Learned estimates of DFT results for possibly hypothetical materials (not simulated directly)

At the ML-r2SCAN+U level, Fe<sub>13</sub>O<sub>20</sub> in P2<sub>1</sub>/c shows an effective mass (holes) of 5.9 mₑ.

According to ML-r2SCAN+rVV10, averaged at 300 K, YLuScInO<sub>6</sub> in C2/m has an average hole effective mass of 2.36 mₑ.

According to ML-r2SCAN+rVV10, RbCa<sub>2</sub>Tl<sub>2</sub>BrF<sub>6</sub> in R-3m has an effective mass (holes) of 2.95 mₑ.

At the ML-r2SCAN+rVV10 level, CsMnIrH<sub>6</sub> in P2<sub>1</sub>/c shows an effective mass (holes) of 10.9 mₑ.

According to ML-r2SCAN+rVV10, C<sub>8</sub>H<sub>5</sub>FeGeO<sub>2</sub>S in P-1 has an effective mass (holes) of 15.7 mₑ.

According to ML-r2SCAN, Cs<sub>2</sub>ZnO<sub>2</sub> in Ibam has an effective mass (holes) of 3.8 mₑ.

According to ML-r2SCAN+rVV10, P<sub>26</sub>H<sub>28</sub>Cl<sub>4</sub>O<sub>10</sub> in P-1 has an effective mass (holes) of 5.6 mₑ.

According to ML-r2SCAN+rVV10, RbNaLi2Ce2Cl12 in P63/mmc has an effective mass (holes) of 6.4 mₑ.